According to ML-r2SCAN+rVV10, SnCdTeSe2 [P1] (temp. 300 K) has a c-axis phonon thermal conductivity k_ph of 1.8 W/(m K).
At the ML-r2SCAN level, MgBiLiF6 [R3m] (temp. 300 K) shows a c-axis phonon thermal conductivity k_ph of 2.0 W/(m K).
According to ML-r2SCAN, In2Ag2TeSe3 [C2] (temp. 300 K) has a c-axis phonon thermal conductivity k_ph of 0.6 W/(m K).
According to ML-r2SCAN, TaAlCuO5 [C2/c] (temp. 300 K) has a c-axis phonon thermal conductivity k_ph of 6 W/(m K).
At the ML-r2SCAN+rVV10 level, ErKTe2 [R-3m] (temp. 300 K) shows a c-axis phonon thermal conductivity k_ph of 2.2 W/(m K).
At the ML-r2SCAN+rVV10 level, LaLiTe2 [R-3m] (temp. 300 K) shows a c-axis phonon thermal conductivity k_ph of 1.1 W/(m K).
At the ML-r2SCAN level, Mo3La12Ca9O35 [Cc] (temp. 300 K) shows a c-axis phonon thermal conductivity k_ph of 2.1 W/(m K).
According to ML-r2SCAN+rVV10, NOF [P-1] (at 300 K) has a c-axis phonon thermal conductivity k_ph of 1.5 W/(m K).